Surrogate-model predictions

Compound, Space group, System, Method, Binding energy (positive if they attract) (between neutral defects) [eV]
polar orthorhombic HfO2, Pca21, Mg_Hf-W_Hf pair, ML-predicted HSE06, 5.14